Neural-network predictions for possibly hypothetical materials (not calculations).

We ran ML-r2SCAN+rVV10 on a Mg2Si(110)/cubic LaAlO3(110) stack (remark: this method failed a lab check) and found that its separation work is 1.4 J/m². We ran ML-r2SCAN+rVV10 on a Ru(0001)/Ni3Si(110) stack (remark: this method failed a lab check) and found that its separation work is 4.9 J/m².